Be3ZnIn2Ag2Se8 in P-1; ML-r2SCAN and r2SCAN+rVV10; high-frequency relative permittivity: 6.76
RhZn3 in I4/mmm; ML-r²SCAN; plasma energy: 5.62 eV
ZnSe0.4375Te0.5625/MgS heterojunction, (110) orientation, at the in-plane lattice constant of GaAs; ML-HSE06 + spin-orbit coupling (remark: this method failed a lab check); valence band offset E_v(first layer) − E_v(second layer): 2.42 eV
PdPo7O16 in P-1; ML-HSE; estimated E_g: 2.32 eV